Estimates from a network trained on simulations for materials that may not exist:

At the ML-r2SCAN+rVV10 level, the (101) surface of TlGaSe2 (Pnma) shows an ionisation energy of 4.9 eV.